SrS2(001)/AlAs(110)
functional: ML-r²SCAN+rVV10 with HSE06 band edges
conduction offset (film less substrate): 0.55 eV